Surrogate-model predictions

germanium-I, complex of an interstitial N atom and vanadium on a lattice site
functional: estimated HSE
remark: shallow levels aren't counted
(+1/0) level relative to the valence band maximum: 0.02 eV

baddeleyite-type hafnium(IV) oxide, beryllium substitutional on hafnium paired with vanadium at an interstitial site
functional: surrogate HSE06
binding energy (positive if they attract) (Be_Hf(-2) + vanadium_i(-1) → Be_Hf–vanadium_i(-3)): 0.59 eV

α-quartz GeO2 in P3121, calcium on the germanium site next to an extra, interstitial manganese atom
functional: ML-predicted HSE06
defect-pair binding energy for Ca_Ge(0) + Mn_i(+2) → Ca_Ge–Mn_i(+2): 1.61 eV

LaAlO3 in R-3c, migration of interstitial Co, rhombohedral, charge +3
functional: ML-predicted r2SCAN
migration barrier: 2.58 eV

bulk hexagonal BN, nearest-neighbor pair of an Y_B substitution and substitutional lithium on the boron sublattice
functional: ML-HSE06
E_B (neutral): 2.29 eV

zinc-blende GaAs, complex of a single Sb atom replacing Ga and N occupying one As site at nearest-neighbour separation
functional: ML-HSE06
binding energy at E_F = the valence band's top: -0.15 eV

HfSiO4, P(i) with charge +1, zircon-type
functional: estimated r2SCAN
long-range migration barrier: 1.08 eV

WC-type TaN, vacancy-assisted Ca on N sites (with V_N)
functional: ML-r2SCAN
migration enthalpy: 4.58 eV